1. amorphous silicon yttrium aluminum titanium oxynitride (Y/(Si+Y+Al+Ti) = 0.28, Al/(Si+Y+Al+Ti) = 0.15, Ti/(Si+Y+Al+Ti) = 0.04, N/(N+O) = 0.3): ML-r2SCAN (remark: a learned potential made the glass) predicted bandgap with tail states 2.82 eV
2. amorphous Si46La27Fe27 oxide: ML-r2SCAN with HSE06's shift (remark: a learned potential made the glass; this method failed a lab check) predicted Tauc gap 4.71 eV
3. NaO₈Sc₆(1 1 0) surface (Fm3̄m, cubic): ML-r2SCAN workfunction 2.89 eV
4. MnPt3Te8 (C2/m): ML-r2SCAN plasma energy ħω_p 3.01 eV
5. β-Al₀.₇₅In₀.₂₅GaO₃/β-(Al₀.₆₂₅Ga₀.₃₇₅)₂O₃ heterostructure, (001) orientation, at the in-plane lattice constant of β-Ga₂O₃: an ML model of a dielectric-dependent hybrid+SOC (remark: this method failed a lab check) valence band offset E_v(β-Al₀.₇₅In₀.₂₅GaO₃) − E_v(β-Al₁.₂₅Ga₀.₇₅O₃) 0.16 eV
6. amorphous La2Si2O7 on 4H-SiC: ML-r2SCAN with hybrid band edges (remark: a learned potential made the glass; this method failed a lab check) conduction band offset E_c(La₂Si₂O₇) − E_c(4H-SiC) 1.80 eV
7. Ba₂GdO₆U (Fm3̄m, cubic), at 300 K: ML-r2SCAN+U phonon thermal conductivity of the isotopically pure crystal 2.91 W/(m K)
8. amorphous Al50Si30Y20 oxide: ML-r2SCAN (remark: a learned potential made the glass) energy of formation -3.20 eV atom⁻¹
9. Be₂CdS₃ (Cc, monoclinic), sulfur antisite on the cadmium site: ML-DD-RSH-CAM (remark: further charges may be stable) ε(+1/0) − E_v 1.20 eV
10. a-Si₀.₅₂Zn₀.₂₁Ca₀.₁₉P₀.₀₈O₁.₆₄: ML-r2SCAN+rVV10 (remark: a learned potential made the glass) formation energy E_f -2.79 eV atom⁻¹
11. CeLi₈Se₆(21̄1̄6) surface (R3̄, rhombohedral): ML-r2SCAN ionization potential 5.13 eV
12. TaMoN(001) on a Ca₂AsI(101̄4) substrate: ML-r2SCAN+rVV10 with HSE06 band edges (remark: this method failed a lab check) electron Schottky barrier 0.48 eV